Machine-learning estimates, not calculations

compound  symmetry  system  theory  remark  result
monoclinic HfO₂  -  O monovacancy complexed with As replacing Hf  ML-DFT-HSE06  -  pairing energy for (As_Hf–V_O)[+1] from As_Hf[-1] + V_O[+2] (positive = bound) 1.74 eV
w-AlN  -  interstitial Ni atom complexed with an interstitial H atom  ML-predicted DFT-HSE06  shallow levels aren't counted  trap depth E_c − E_t (-1/0) 2.08 eV
4H-SiC  P6₃mc, #186  interstitial Na atom complexed with an interstitial Cr atom  ML-predicted DFT-HSE06  -  pairing energy for (Crᵢ–Naᵢ)[+2] from Crᵢ[+1] + Naᵢ[+1] (positive = bound) -0.12 eV
monoclinic ZrO2  P21/c  Ag on Zr's site next to Zn on Zr's site  ML-estimated DFT-HSE06  shallow levels aren't counted  trap level E_t − E_v (-2/-1) 1.42 eV